ordered Mg$_{0.2}$Zn$_{0.8}$Te [P3m1, No. 156] | ML-DFT (r2SCAN) | binding energy of the electron polaron 7 meV
La$_{2}$PtAu$_{3}$Si$_{4}$ [P$\bar{4}$m2, No. 115] | ML-DFT (r2SCAN) | unscreened free-electron (Drude) plasma energy 4.5 eV
ZnGa$_{2}$Te$_{3}$S [P1, No. 1] | ML-r2SCAN+rVV10 and r2SCAN | hydrostatic piezoelectric strain coefficient (magnitude) 1.1 pC/N
Fm$\bar{3}$m Cs$_{2}$GeF$_{6}$(111) grown on I$\bar{4}$2d CuInS$_{2}$(101) | ML-r2SCAN+rVV10 | interface dipole Δ -1.0 eV
TlInB$_{2}$Br$_{8}$ [R$\bar{3}$, No. 148] | ML-r2SCAN+rVV10 shifted to the HSE06 gap | optical birefringence (λ → ∞) 0.012
Li$_{3}$Np$_{2}$NiSe$_{6}$ [P$\bar{6}$m2, No. 187] | ML-r2SCAN+rVV10 | cohesive energy (E$_{coh}$) 4.3 eV atom⁻¹
BaCrSnAs$_{2}$ [R$\bar{3}$m, No. 166] | ML-DFT (r2SCAN) | largest atomic magnetic moment 3.3 μB
Cu$_{2}$PtO$_{5}$ [C2/c, No. 15] | ML-DFT (r2SCAN) | magnetic polarization J 0.00 T
Cu3Sc2TeO9 [P2221] | ML-DFT (r2SCAN) | c-axis electron effective mass 11 m₀
UIr2 [Fd-3m] | ML-DFT (r2SCAN) | reflectivity (650 nm) 64 %
AgNiAlF6 [P-31c] | ML-r2SCAN+U and HSE06 | birefringence Δn 0.02
Mg4AlGaNi4S4 [I4] | ML-DFT (r2SCAN) | imaginary part of the interband dielectric function at 3 eV 8